Rough figures, taken from calculations and perturbed at random.

Method: approximate r2SCAN+rVV10 with HSE06 band edges; property: conduction offset (film less substrate); structure: a BaAgSb(10$\bar{1}$2)/Y$_2$SiO$_5$(20$\bar{1}$) heterostructure; value: -1.37 eV.
The approximate r2SCAN+rVV10 with HSE06 band edges prediction for the electron barrier from the lower sheet into the upper of a PtTeS/MoSeS heterobilayer is -0.9 eV.
For Nb substituting for Hf next to a Hf vacancy defect in baddeleyite-type HfO$_2$ (remark: the host may rearrange around Nb_Hf–v_Hf(+1); Nb_Hf–v_Hf can rearrange into a lower defect; the host may rearrange around v_Hf(0)), we find the approximate r2SCAN meta-GGA binding energy (positive if they attract) (Nb_Hf(+1) + v_Hf(0) → Nb_Hf–v_Hf(+1)) to be 0.88 eV.
With exchange and correlation described by approximate HSE06 hybrid DFT, the transition level below conduction band (+2/0) for F substituting for O next to Ga substituting for Sn in α-SnO (P4/nmm) is about 0.49 eV.
Question: For Mo0.75W0.25Se2 on SnS, what is the electron barrier from the lower sheet into the upper in approximate r2SCAN+rVV10 with HSE06 band edges? Answer: about -0.55 eV.
As for S replacing Ge or Si at the interface between Si$_{0.75}$Ge$_{0.25}$ and the Si(110) substrate (1.19 × 10¹⁴ atoms per square centimeter) (remark: the alloy is an ordered stand-in), the segregation energy (from the interior of Si0.75Ge0.25) with approximate HSE06 hybrid DFT comes out at 0.0 eV.
At the approximate HSE06 hybrid DFT level, the migration barrier (along [0 1 0]) for diffusion of the La$_{Al}$-Vac$_{Al}$ complex in θ-Al$_2$O$_3$ (C2/m, q = -3) (remark: The r2SCAN search in the smaller supercell gave a path whose top lies 0.3 eV above this path's highest saddle in that same cell) is 2.1 eV.
Density functional theory with approximate r2SCAN meta-GGA puts the migration barrier (in all three dimensions) for Ni migration by the vacancy mechanism in TiN (Fm-3m, rock-salt, on Ti's site, paired with a vacancy of Ti) at 2.63 eV.
At the approximate PBE0 level, the binding energy (positive if they attract) (B_Si(0) + Y_Hf(-1) → B_Si–Y_Hf(-1)) for B substituting for Si next to Y substituting for Hf in zircon-type HfSiO$_4$ is 0.43 eV.
Within approximate r2SCAN meta-GGA, the lowest energy found relative to the nearest pair (charge -1, 4.52 Å apart) for Au on Si's site next to Te on Si's site in diamond cubic Si (Fd-3m) comes to 1.1 eV.
At the approximate r2SCAN meta-GGA level, the migration barrier (in all three dimensions) for He migration by the interstitial mechanism in Pt (Fm-3m, fcc) is 0.16 eV.
